Approximate values: calculated results with some random noise added.

For rhombohedral LaCuO₂(011̄2) on top of rhombohedral AgScO₂(112̄0), we find the approximate r2SCAN+rVV10 with HSE06 band edges conduction band discontinuity ΔEc (positive if higher in the film) to be -0.20 eV.
The binding energy of the complex for N_O[0] + Va_O[0] → (N_O-Va_O)[0] (positive = bound) obtained with approximate HSE06 for N on O's site next to a vacancy of O in α-quartz GeO2 (P3121) (remark: N_O–v_O(0) has rearranged away from the named sites) is about 1.60 eV.
This section concerns Na hopping between interstitial positions in ZrO₂ (zirconium oxide) (P2₁/c, No. 14, monoclinic, charge state +1), whose migration energy for two-dimensional diffusion in the (1̄ 0 2) plane in approximate r²SCAN is 1.89 eV.
The entry for the H interstitial adjacent to a B-on-Si substitution (Hᵢ–B_Si) in β-silicon nitride (P6₃/m, No. 176) records the approximate HSE06 binding energy of the complex for EF at the VBM (positive = bound) as 0.05 eV.
For a La-on-Hf substitution adjacent to a F-on-O substitution (La_Hf–F_O) in ferroelectric orthorhombic hafnium dioxide (remark: the host may rearrange around F_O–La_Hf(+2)), we find the approximate PBE0 E(+2/+1) - E_VBM to be about 0.95 eV.
For Pd migration by the interstitial mechanism in LiTaO3 (R3c, rhombohedral, charge +2, unpaired electrons: 2) (remark: If the spin changes on the way, to 0 unpaired electrons, the barrier in r2SCAN could be as low as 1.75 eV; If the spin changes on the way, to 0 unpaired electrons, the barrier in HSE06 could be as low as 1.71 eV), we find the approximate r²SCAN energy barrier for three-dimensional migration to be 2.2 eV.
